Values estimated by a neural network (not simulated directly).

We ran ML-r²SCAN on Sc6UO12 [R-3] and found that its static dielectric constant is 19.7.
We ran ML-r²SCAN on Ca3Mn4Cu2F27 [P321] and found that its static dielectric constant is 6.43.
When WSbO5 [C2/c] is calculated with ML-r²SCAN, the static dielectric constant is 36.5.
When RbBiSe2 [C2/c] is calculated with ML-r²SCAN, the static dielectric constant is 16.5.